Calculated results with some random noise added

A C substitutional on Al neighboring a Ca substitutional on Al in alpha-Al2O3 (#167) was studied in approximate HSE06 hybrid DFT, where its binding energy E_b (> 0 is attractive) for C_{Al}[+1] + Ca_{Al}[0] -> (C_{Al}–Ca_{Al})[+1] equals 1.34 eV.
Within approximate HSE06 hybrid DFT, an Al vacancy neighboring an interstitial H atom in AlN (remark: v_Al can rearrange into a lower defect) is found to have a binding energy E_b (> 0 is attractive) for V_{Al}[−1] + H_{i}[+1] -> (V_{Al}–H_{i})[0] of 3.25 eV.
Within approximate HSE06 hybrid DFT, an Al substitutional on Hf neighboring a Si substitutional on Hf in orthorhombic HfO2 (#29) is found to have a binding energy E_b (> 0 is attractive) for Fermi energy at the conduction band edge of 0.28 eV.
A Ge substitutional on La neighboring a Ge substitutional on La in hexagonal La2O3 (#164) was studied in approximate HSE06 hybrid DFT, where its binding energy E_b (> 0 is attractive) for Ge_{La}[−1] + Ge_{La}[+1] -> (Ge_{La}–Ge_{La})[0] equals 0.71 eV.
Within approximate HSE06 hybrid DFT, a Si substitutional on Ga neighboring the O self-interstitial in monoclinic GaInO4Zn (#10) (ordered alloy phase) is found to have a binding energy E_b (> 0 is attractive) for Si_{Ga}[+1] + O_{i}[−2] -> (Si_{Ga}–O_{i})[−1] of 1.48 eV.
Substitutional As neighboring substitutional Si in Ge was studied in approximate HSE06 hybrid DFT, where its binding energy E_b (> 0 is attractive) for Fermi energy at mid-gap equals -0.18 eV.
Ge on Si's site next to interstitial H in alpha-quartz SiO2 (P3221) was studied in approximate HSE06 hybrid DFT, where its binding energy E_b (> 0 is attractive) for neutral pair from neutral constituents equals 0.71 eV.
A B substitutional on Si neighboring a Ti substitutional on Si in β-N4Si3 was studied in approximate HSE06 hybrid DFT, where its binding energy E_b (> 0 is attractive) for Fermi energy at the valence band edge equals 0.15 eV.
A Cl substitutional on C neighboring a Sc substitutional on Si in 4H-CSi was studied in approximate HSE06 hybrid DFT, where its binding energy E_b (> 0 is attractive) for Cl_{C}[0] + Sc_{Si}[−1] -> (Cl_{C}–Sc_{Si})[−1] equals 0.29 eV.
Substitutional N neighboring an interstitial Ni atom in Si was studied in approximate HSE06 hybrid DFT (remark: the host may rearrange around N_Si–Ni_i(0)), where its binding energy E_b (> 0 is attractive) for N_{Si}[0] + Ni_{i}[0] -> (N_{Si}–Ni_{i})[0] equals 0.31 eV.